Estimates for ideal, clean interfaces

## R-3m LiPb(10-11) on Pm-3m TiIr3(110)
ML-estimated r2SCAN+rVV10 results
W_sep: 3.09 J/m2

## dimolybdenum boride (001) [I4/mcm] on a lead chlorofluoride (001) [P4/nmm] substrate
ML-estimated r2SCAN+rVV10 results
remark: this method failed a lab check: work of separation
W_sep: 1.13 J/m2

## TiRe(100) [Pm-3m] on a rhodium(111) [Fm-3m] substrate
ML-estimated r2SCAN+rVV10 results
W_sep: 5.48 J/m2

## PdCoO₂(01-12) [R-3m] on a potassium chloride (110) [Fm-3m] substrate
ML-estimated r2SCAN+rVV10 results
remark: this method failed a lab check: work of separation
W_sep: 0.76 J/m2

## iron palladium (001) [P4/mmm] on a potassium peroxide (110) [Cmce] substrate
ML-estimated r2SCAN+rVV10 results
remark: this method failed a lab check: work of separation
W_sep: 1.24 J/m2

## tantalum nitride (10-11) [P-62m] on a silicon(100) [Fd-3m] substrate
ML-estimated r2SCAN+rVV10 results
remark: this method failed a lab check: work of separation
W_sep: 2.53 J/m2

## P6222 NbSi2(10-11) on P6/mmm YGa2(11-20)
ML-estimated r2SCAN+rVV10 results
W_sep: 2.5 J/m2

## palladium diantimonide (100) [Pa-3] on a Sc₃InN(110) [Pm-3m] substrate
ML-estimated r2SCAN+rVV10 results
W_sep: 2.23 J/m2

## Pm-3m TbZn(100) on P-31m Ta2N(11-2-1)
ML-estimated r2SCAN+rVV10 results
W_sep: 3.34 J/m2

## cobalt aluminide (110) [Pm-3m] on a molybdenum(110) [Im-3m] substrate
ML-estimated r2SCAN+rVV10 results
W_sep: 4.94 J/m2

## rubidium hexachlorostannate (111) [Fm-3m] on a vanadium pentoxide (001) [P2₁/m] substrate
ML-estimated r2SCAN+rVV10 results
W_sep: 0.2 J/m2

## tantalum arsenide (001) [I4₁md] on a magnesium tungstate (010) [P2/c] substrate
ML-estimated r2SCAN+rVV10 results
remark: this method failed a lab check: work of separation
W_sep: 2.41 J/m2

## Gd₂BiO₂(001) [I4/mmm] on a magnesium germanium nitride (100) [Pna2₁] substrate
ML-estimated r2SCAN+rVV10 results
remark: this method failed a lab check: work of separation
W_sep: 2.52 J/m2

## cobalt(100) [Fm-3m] on a potassium tetrachloroplatinate (201) [P4/mmm] substrate
ML-estimated r2SCAN+rVV10 results
remark: this method failed a lab check: work of separation
W_sep: 0.65 J/m2

## silver(111) [Fm-3m] on a Pd₂B(110) [Pnnm] substrate
ML-estimated r2SCAN+rVV10 results
W_sep: 2.15 J/m2

## Pm-3m SrTl(111) on Fm-3m Ir(111)
ML-estimated r2SCAN+rVV10 results
W_sep: 2.9 J/m2

## Zr₃O(10-11) [R-3c] on a zinc(0001) [P6₃/mmc] substrate
ML-estimated r2SCAN+rVV10 results
W_sep: 2.66 J/m2

## P63/mcm Sc5Si3(0001) on R-3m NaErS2(0001)
ML-estimated r2SCAN+rVV10 results
remark: this method failed a lab check: work of separation
W_sep: 1.61 J/m2

## copper(110) [Fm-3m] on a Cu₂SiS₃(010) [Cc] substrate
ML-estimated r2SCAN+rVV10 results
remark: this method failed a lab check: work of separation
W_sep: 1.7 J/m2

## potassium(110)/molybdenum mononitride (10−10) (δ-MoN structure) interface
ML-estimated r2SCAN+rVV10 results
remark: this method has passed no lab check, and failed one on pairs that react
W_sep: 1.04 J/m2

## SrHg(111) [Pm-3m] on an aluminum(100) [Fm-3m] substrate
ML-estimated r2SCAN+rVV10 results
W_sep: 1.58 J/m2

## TiIr₃(100) [Pm-3m] on a tetrapalladium sulfide (110) [P-42₁c] substrate
ML-estimated r2SCAN+rVV10 results
W_sep: 5.03 J/m2

## gold(100) [Fm-3m] on a Cu₃Al(001) [Pmmn] substrate
ML-estimated r2SCAN+rVV10 results
W_sep: 2.72 J/m2

## barium fluoride (111) [Fm-3m] on a TlErS₂(0001) [R-3m] substrate
ML-estimated r2SCAN+rVV10 results
W_sep: 0.2 J/m2

## ruthenium(10-11) [P6₃/mmc] on a NbRu(101) [P4/mmm] substrate
ML-estimated r2SCAN+rVV10 results
W_sep: 5.98 J/m2

## magnesium silicide (110) [Fm-3m] on a SrN₂O₆(110) [Pa-3] substrate
ML-estimated r2SCAN+rVV10 results
W_sep: 1.56 J/m2

## thorium mononitride (100) [Fm-3m] on a holmium(0001) [P6₃/mmc] substrate
ML-estimated r2SCAN+rVV10 results
W_sep: 2.33 J/m2

## P6222 NbSi2(0001) on P-3m1 Mg3Sb2(10-11)
ML-estimated r2SCAN+rVV10 results
remark: this method failed a lab check: work of separation
W_sep: 1.57 J/m2

## RbHoO₂(0001) [R-3m] on an indium nitride (0001)B [P6₃mc] substrate
ML-estimated r2SCAN+rVV10 results
W_sep: 0.99 J/m2

## Hf₃Al₃C₅(0001) [P6₃/mmc] on a copper aluminum oxide (11-20) [R-3m] substrate
ML-estimated r2SCAN+rVV10 results
remark: this method failed a lab check: work of separation
W_sep: 2.13 J/m2

## LuIr₂(111) [Fd-3m] on a cadmium telluride (111)B [F-43m] substrate
ML-estimated r2SCAN+rVV10 results
remark: this method failed a lab check: work of separation
W_sep: 2.16 J/m2

## palladium(001)/titanium monosilicide (110) (FeB structure) interface
ML-estimated r2SCAN+rVV10 results
remark: this method has passed no lab check, and failed one on pairs that react
W_sep: 4.12 J/m2